Estimates, from a fitted model

Columns: ML-estimated band gap [eV]; ML-estimated formation enthalpy [eV/atom]
Sc2.4Gd1.6S6 is 1.9, -2.3
BaZrTe₂.₇S₀.₃ is 0.55, -1.5
Mn₁.₉₄S₀.₀₆SiO₄ [Pnma] is 5.1, -2.6
K₃CoC₅.₂P₀.₈N₆ is 4.3, -0.23
NaAlS₀.₁Se₁.₉ is 3.4, -1.3
BaNaInSe₃ is 2.6, -1.4
GaSb₀.₉Bi₀.₁ is 0.44, -0.19
ZnSc2S1.45Se2.55 is 1.6, -1.7